{"formula": "Ag2Y2CaO5", "sg": "P21/m", "xc": "ML-r²SCANh", "ε_inf": 4.08}
{"formula": "Cs3Sr2Al4In2As7", "sg": "P1", "xc": "ML-r²SCAN and HSE06", "ε_inf": 7.57}
{"formula": "HgCdMgTe2Se", "sg": "P21", "xc": "ML-r²SCAN and r²SCAN+rVV10", "ε_inf": 7.21}
{"formula": "SrAl2S4", "sg": "Cccm", "xc": "ML-HSE", "ε_inf": 4.13}
{"formula": "C9H9CuNO2S", "sg": "P-1", "xc": "ML-r²SCAN and r²SCAN+rVV10", "ε_inf": 3.45}
{"formula": "Y2TiWO8", "sg": "I-4", "xc": "ML-HSE", "ε_inf": 4.17}
{"formula": "ZnCrTi(VO4)3", "sg": "R3c", "xc": "ML-HSE", "ε_inf": 4.49}
{"formula": "Cs6H5F", "sg": "C2/m", "xc": "ML-r²SCAN", "ε_inf": 2.80}
{"formula": "SnSrSe2", "sg": "R-3m", "xc": "ML-r²SCAN", "ε_inf": 8.6}
{"formula": "SbO3H", "sg": "Fdd2", "xc": "ML-HSE06, on the structure from r²SCAN", "ε_inf": 3.35}
{"formula": "lithium metaniobate (LiNbO3)", "sg": "P212121", "xc": "ML-r²SCAN", "optical dielectric constant calculated with r2SCAN": 4.65}
{"formula": "AgC2N2H4S", "sg": "P-1", "xc": "ML-r²SCAN", "optical dielectric constant calculated with r2SCAN": 3.46}
{"formula": "zinc metavanadate (ZnV2O6)", "sg": "P321", "xc": "ML-r²SCAN+U and HSE06", "ε_inf": 6.45}
{"formula": "SiBPN4", "sg": "R3", "xc": "ML-HSE", "ε_inf": 3.65}
{"formula": "Th6Rb3Sb3As8", "sg": "P-1", "xc": "ML-HSE", "ε_inf": 10.1}
{"formula": "W2In2O9", "sg": "P-1", "xc": "ML-r²SCAN", "ε_inf": 4.61}